Machine-learning estimates, not calculations

formula & method & remark & work of separation [J/m²] \\
\hline
Pm-3m ErMg(100) on P-31c Ti6O(0001) & ML-estimated r2SCAN+rVV10 & - & 2.98 \\
Mg(0001) [P6$_3$/mmc]/Bi$_2$Se$_3$(0001) [R$\bar{3}$m] junction & ML-estimated r2SCAN+rVV10 & this method failed a lab check: work of separation & 0.63 \\
Ta$_3$Al$_2$C(100) [P4$_1$32]/CaTe(100) [Fm$\bar{3}$m] junction & ML-estimated r2SCAN+rVV10 & this method failed a lab check: work of separation & 1.19 \\
CrB(111) [Cmcm]/TaGe$_2$(10$\bar{1}$0) [P6$_2$22] junction & ML-estimated r2SCAN+rVV10 & - & 3.67 \\
I4/m Nb5Te4(110) on P42/mnm ZnF2(110) & ML-estimated r2SCAN+rVV10 & this method failed a lab check: work of separation & 0.68 \\
Fm-3m PrH2(110) on Cmcm ZrGe2(001) & ML-estimated r2SCAN+rVV10 & - & 1.49 \\
Cmcm LaRh(111) on Fm-3m Cu(100) & ML-estimated r2SCAN+rVV10 & - & 2.46 \\
HoTe(100) [Fm$\bar{3}$m]/In(001) [I4/mmm] junction & ML-estimated r2SCAN+rVV10 & - & 0.92 \\